Estimated by a model fitted to DFT

monoclinic MoO2(10-1)/Hf(0001) was studied in ML-predicted r2SCAN+rVV10, where its ideal work of separation equals 4.3 J/m^2.
Within ML-predicted r2SCAN+rVV10, TiRu(110)/VNi3(112) is found to have an ideal work of separation of 5.16 J/m^2.
Within ML-predicted r2SCAN+rVV10, the interface between TiAl(101) and MgB-ended MgB2(10−14) (remark: this method has passed no lab check, and failed one on pairs that react) is found to have an ideal work of separation of 2.74 J/m^2.
PrCd(100)/Hf(0001) was studied in ML-predicted r2SCAN+rVV10, where its ideal work of separation equals 2.51 J/m^2.
Within ML-predicted r2SCAN+rVV10, ScPt(110)/Cu3Al(001) is found to have an ideal work of separation of 2.68 J/m^2.
TaP(103)/BaMoO4(112) was studied in ML-predicted r2SCAN+rVV10 (remark: this method failed a lab check: work of separation), where its ideal work of separation equals 0.66 J/m^2.
Fm-3m Au(110) on Pmmn Cu3Al(001) was studied in ML-predicted r2SCAN+rVV10, where its ideal work of separation equals 3.04 J/m^2.
the interface between Zr(0001) and SrMoO4(112) was studied in ML-predicted r2SCAN+rVV10 (remark: this method failed a lab check: a work of adhesion's change between two substrates), where its ideal work of separation equals 2.46 J/m^2.